Estimates, from a fitted model

# ML-estimated band gap E_g [eV]; ML-estimated melting temperature T_m [kelvins]
BaCu2Ge0.16Sn0.84Se4, 1.61, 1117
In0.02Ga0.99As0.98P0.01, 1.39, 1367
AgSbP2S6, 1.99, 801
Ta2Se9, 0.66, 988
Na2Al2P2S9 (Pmn21, #31), 3.53, 899
Cd3Se2I2 (C2/m, #12), 2.35, 985
Cd5(Al2Se5)2, 2.40, 1320
Ba0.2Sr1.8ZnWO6, 3.65, 1908
BiAg0.75Na0.25OS, 1.55, 1047
Na5In3I2O14, 3.28, 1307
Fe0.41Mg0.59Sb2O4, 2.00, 1155
RbSr3VGeO4, 1.35, 1688
Cs2Zn(SiS3)2, 4.01, 1057
Zn0.81Mn0.19Te, 2.27, 1316
chalcopyrite MgGeP2, 2.08, 1321
EuCdSnSe4, 1.93, 1160
Al0.87Ga0.13As0.556Sb0.444, 1.55, 1377
KCeCdSe3, 2.28, 1368
Pb2As1.06Sc0.94S5, 1.58, 1084
Ba0.9Sr0.1Si2, 1.24, 1456
K4Mg(GeSe3)2, 2.48, 982
KMg(SO4)F, 8.04, 1106
Ta2PtO6 (C2/m, #12), 2.31, 1941
Ba0.25Al4Ca0.75Sb2O12, 5.18, 1812
RbZrAgTe3, 0.54, 1184
ClH3Ni2, 2.67, 702
ZnGeS3, 3.00, 1037
Ba1.4YSbCu0.6O6 (Fm-3m, #225), 2.39, 1960
K3NaSi3Te8, 1.77, 804
HgSiN2, 2.58, 1416
Cu0.68Ga0.64Sn0.343Mn0.007S2, 1.60, 1147
Li2Co0.75Ni0.25O3, 1.24, 1116